Approximate values from a learned model for known or invented materials (not calculations).

## ZrBeLa₂O₆ [R3̄]
ML-r2SCAN shifted to the HSE06 gap results
refractive index at 589 nm (across c): 2.12

## Rh₃MnK₃O₈ [R3̄m]
ML-r2SCAN+U shifted to the HSE06 gap results
refractive index at 589 nm (across c): 2.55

## CaFeSi4O10 [P4/ncc]
ML-r2SCAN+U shifted to the HSE06 gap results
refractive index at 589 nm (across c): 1.63

## AgLa₃GeTe₇ [P6₃]
ML-r2SCAN+rVV10 shifted to the HSE06 gap results
refractive index at 589 nm (across c): 3.96